According to ML-r2SCAN, HfCo4NiRh14Au (I4mm) has a saturation magnetic polarisation J_s of 0.674 T. According to ML-r²SCAN+U+rVV10, orthorhombic VOCl (Pmmn) (at 300 kelvin) has a heat-capacity-weighted anharmonic linewidth-to-frequency ratio in percent of 1.29.